Predictions of a model fitted to DFT for known or invented materials.

Li2Mg5In2Hg3S12 in Pna21; ML-HSE06; electronic permittivity 4.67
Sc5Al5Ru3Rh3O24 in Ia-3d; ML-HSE06; electronic permittivity 5.41
Fr2PtF6 in P-3m1; ML-HSE06; electronic permittivity 2.45
Nd7InO8F8 in P2_1/c; ML-HSE06; electronic permittivity 3.27
Sn3Te3O8F5 in P21/c; ML-r²SCAN; electronic permittivity by r2SCAN 3.82
Ag3NbTe4 in P-43m; ML-HSE06; electronic permittivity 6.75
CsAl3Sb2Te2 in C2; ML-r²SCAN; electronic permittivity 7.40
CH6N6O in P2_1/c; ML-r2SCAN+U; electronic permittivity 2.61